Properties predicted by machine learning for real and hypothetical materials (not first-principles results).

When Ba₂AgCuSe₂F₂ (P4̄m2) is calculated with ML-r2SCAN, the band strength A of the most intense IR absorption is 585 km/mol.

We ran ML-r2SCAN on DyMg8Si2Ni4Rh (C2/m) and found that its imaginary part of the dielectric constant due to interband transitions at 2 eV is 17.1.

We ran ML-r2SCAN+rVV10 on HfNbS₄ (hafnium niobium sulfide) (C2/m) and found that its elastic stiffness constant C12 is 12 GPa.

When Tl₂NiSiTe₄ (I4̄2m) is calculated with ML-r2SCAN+rVV10 shifted to the HSE06 gap, the refractive index at a wavelength of 589 nm is 3.94.

When Mg₂O(OH)₂ (P3̄m1) is calculated with ML-r2SCAN+rVV10, the estimated minimum direct energy gap is 4.72 eV.

We ran ML-r2SCANh on W₂O₅Cl₂ (P4₂/mnm) and found that its average volume per atom is 19.1 Å³/atom.

When CaRuRhIn (F-43m) is calculated with ML-r2SCAN, the imaginary part of the dielectric constant at a wavelength of 633 nm is 13.4.

When tetragonal TaP(001) on a cubic HoMg(100) substrate, coincidence cell 3 is calculated with ML-r2SCAN+rVV10, the contact potential difference is 1.60 eV.

We ran ML-r2SCAN with HSE06's shift on Hf₀.₆₅Ge₀.₃₅O₂ glass (remark: a learned potential made the glass; this method failed a lab check) and found that its refractive index (633 nm) is 1.969.

When SrBe₂Se₆ (strontium beryllium selenide) (P3̄1m) is calculated with ML-r2SCAN+rVV10 shifted to the HSE06 gap, the refractive index extrapolated to infinite wavelength is 2.59.

When C₁₄H₁₅Cl₂Br₃Zn (P1̄) is calculated with ML-r2SCAN+rVV10 shifted to the HSE06 gap, the α at 589 nm (direct transitions only) is 0.0 per μm.

When MgTa₄O₈F₄ (P1) is calculated with ML-r2SCAN+U, the density of states effective mass of holes is 5.5 m0.

When La₃Mg₂Ru₂Si₄ (lanthanum magnesium ruthenium silicide) (P4/nmm) is calculated with ML-r2SCAN, the compressional wave velocity is 5.11 km s⁻¹.

When CaAl2SiO6 (P2/c) is calculated with ML-r2SCAN, the m_h* (∥ c) is 3.5 m0.

When Ni₃P₂ (nickel phosphide) (Ibam) is calculated with ML-r2SCAN, the density of states at the Fermi level with spin-orbit coupling is 0.454 per eV per atom.

We ran ML-r2SCAN on YAu3 (Pm-3m) and found that its mass per unit volume is 14.3 g/cm³.